Machine-learning estimates, not calculations

surrogate r2SCAN+rVV10 run on Al5C3N(0001)/CaCd2As2(0001) finished: work of separation = 0.59 J/m²
surrogate r2SCAN+rVV10 run on P63/mmc Pt2Si3(0001) on Cmcm YGe(111) finished: work of separation = 2.27 J/m²
surrogate r2SCAN+rVV10 run on ditantalum nitride (0001)/titanium diantimonide (112) finished: work of separation = 3.78 J/m²
surrogate r2SCAN+rVV10 run on niobium(110)/trivanadium silicide (100) finished: work of separation = 4.41 J/m²
surrogate r2SCAN+rVV10 run on niobium diboride (10-11)/tantalum disilicide (0001) finished: work of separation = 3.52 J/m²
surrogate r2SCAN+rVV10 run on BaMoO3(100)/cubic germanium telluride (100) (remark: this method failed a lab check: work of separation) finished: work of separation = 1.13 J/m²
surrogate r2SCAN+rVV10 run on hexagonal lanthanum(0001)/Co2AlSi2(0001) finished: work of separation = 3.62 J/m²
surrogate r2SCAN+rVV10 run on cadmium telluride (110)/copper tantalum telluride (110) finished: work of separation = 0.43 J/m²
surrogate r2SCAN+rVV10 run on tellurium dioxide (101) covered by chromium(110) (remark: this method failed a lab check: a work of adhesion's change between two substrates) finished: work of separation = 3.49 J/m²
surrogate r2SCAN+rVV10 run on niobium monoboride (111)/pentatitanium trisilicide (10-11) finished: work of separation = 4.64 J/m²
surrogate r2SCAN+rVV10 run on BaAg5(10-10)/monoclinic molybdenum dioxide (10-1) finished: work of separation = 1.47 J/m²
surrogate r2SCAN+rVV10 run on Co(0001) on ZrSi(111) (FeB structure) (remark: this method has passed no lab check, and failed one on pairs that react) finished: work of separation = 3.51 J/m²